Surrogate-model predictions

The complex formed by a Sn-on-Si substitution and a S-on-C substitution (Sn_Si–S_C) in 3C-silicon carbide was studied in ML-HSE06 (remark: shallow levels aren't counted), where its transition level above valence band (+2/+1) equals 2.18 eV.
The complex formed by a Zr-on-Ce substitution and a B-on-Ce substitution (Zr_Ce–B_Ce) in cubic ceria was studied in surrogate HSE06 (remark: shallow levels aren't counted), where its transition level above valence band (+2/+1) equals 0.78 eV.
Y migration by the vacancy mechanism in Ta (Im-3m) (bcc, on Ta's site, paired with a vacancy of Ta) was studied in ML-estimated r2SCAN, where its migration barrier equals 1.06 eV.
Ti migration by the interstitial mechanism in AlN (P63mc) (wurtzite, charge +4) was studied in surrogate r2SCAN, where its migration barrier equals 2.14 eV.
Within estimated HSE06, the complex formed by a Te-on-O substitution and a Si-on-Be substitution (Te_O–Si_Be) in bromellite (beryllium oxide) is found to have a binding energy (positive if they attract) (Si_Be(+2) + Te_O(+2) → Si_Be–Te_O(+4)) of -2.05 eV.
Within ML-predicted r2SCAN, interstitial vanadium diffusion in α-quartz germanium dioxide (3+ charge state) is found to have a migration barrier of 0.59 eV.
Si on La's site next to interstitial Cu in hexagonal La2O3 (P-3m1) was studied in ML-estimated HSE06, where its binding energy (positive if they attract) (Fermi level at the conduction band's bottom) equals 0.08 eV.
The complex formed by the F interstitial and a La-on-Hf substitution (F_i–La_Hf) in m-hafnium oxide was studied in surrogate HSE06, where its binding energy (positive if they attract) (La_Hf(0) + F_i(+1) → La_Hf–F_i(+1)) equals 1.68 eV.